Neural-network predictions for materials that may not exist (not first-principles results).

formula, space group, case, theory, remark, result
RhIr6Fe5, #71, -, ML-r²SCAN, -, ħω_p 3.2 eV
crystalline Mg3YN4–amorphous ZrO2 interface, -, -, ML-r²SCAN, a learned potential made the glass, unrelaxed Wad 3.1 J m⁻²
Co4Ge, I4/m, (231) surface, ML-r²SCAN, -, surface energy γ 1.8 J m⁻²
MnZnO3, #161, -, ML-r²SCAN, -, formation energy -1.8 eV/atom
Pt4Ir4Ni3Mg4Ba3, #217, -, ML-r²SCAN, -, resistivity ρ at 300 K 62 μΩ·cm
AgDyO2, #166, -, ML-r²SCAN, -, compression modulus 119 GPa
orthorhombic KAs(001)/tetragonal CaO2(001) heterostructure, -, -, ML-r2SCAN+rVV10 with HSE06 band edges, -, valence band offset (KAs relative to CaO2) 3.3 eV
non-crystalline Te0.47Sb0.27Si0.17S0.09, -, -, ML-HSE06, a learned potential made the glass, estimated band gap Eg excluding band-tail states 1.6 eV
amorphous Si34Te31In18Y17 oxide, -, -, ML-r2SCAN+rVV10, a learned potential made the glass, E 66 GPa
Ga2Ge7Se4, #8, -, ML-r2SCAN+rVV10, -, estimated band gap 0.5 eV
MoZr7N8, #187, -, ML-PBEsol, -, estimated band gap 0.0 eV
PdTe2O6, #14, -, ML-r²SCAN, -, static dielectric constant κ 11